GeS monolayer on an Os (0001) electrode by ML-r2SCAN+rVV10 with HSE06 band edges (remark: this method failed a lab check) → Schottky barrier to the conduction band 0.92 eV
monolayer WSSe (S side down) on Zn(0001) by ML-r2SCAN+rVV10 with HSE06 band edges (remark: this method failed a lab check) → Schottky barrier to the conduction band 0.37 eV
monolayer GeSe on Pd(110) by ML-r2SCAN+rVV10 with HSE06 band edges (remark: this method failed a lab check) → Schottky barrier to the conduction band 1.00 eV
SnSe$_2$ monolayer on a NbSe$_2$ electrode by ML-r2SCAN+rVV10 with HSE06 band edges (remark: this method failed a lab check) → Schottky barrier to the conduction band 0.61 eV
GaS monolayer on an Ag (100) electrode by ML-r2SCAN+rVV10 with HSE06 band edges (remark: this method failed a lab check) → Schottky barrier to the conduction band 0.45 eV
monolayer BiOI on CuZn(110) by ML-r2SCAN+rVV10 with HSE06 band edges (remark: this method failed a lab check) → Schottky barrier to the conduction band -0.32 eV
SnSe$_2$ monolayer on a ZrSiSe electrode by ML-r2SCAN+rVV10 with HSE06 band edges (remark: this method failed a lab check) → Schottky barrier to the conduction band 0.21 eV
arsenene monolayer on a Ga (010) electrode by ML-r2SCAN+rVV10 with HSE06 band edges (remark: this method failed a lab check) → Schottky barrier to the conduction band 0.72 eV